ML-r2SCAN gives rhombohedral Ta10C9 in R-3m, No. 166 an electrical resistivity at 300 K of 37.5 μΩ-cm.
ML-r2SCAN+rVV10 gives monoclinic Ag2ZnMg3Al2Se8 in C2, No. 5 a bulk modulus K of 57 GPa.